Values estimated by a neural network for materials that may not exist (not simulated directly):

With ML-r²SCAN with HSE06 band edges, we obtain for Be on Al's site in AlN (space group F-43m) (in the growth that favours it most) (remark: further charges may be stable) a formation energy with Fermi level in mid gap of 1.66 eV.
With ML-r²SCAN+rVV10, we obtain for K3TlPu2Se6 (space group #12) a hole mass of 2.04 m_e.
With ML-r²SCAN+rVV10, we obtain for Ta(110)/TaC(001) (remark: this method failed a lab check) a work of separation of 3.85 J/m².
Calculations on the junction between Ga0.25Al0.75As0.125P0.875 and GaSb0.125As0.875 grown on Al0.8125Ga0.1875P(001) with ML-HSE06 + spin-orbit coupling (remark: this method failed a lab check) yield an electron barrier from the first layer into the second of 0.26 eV.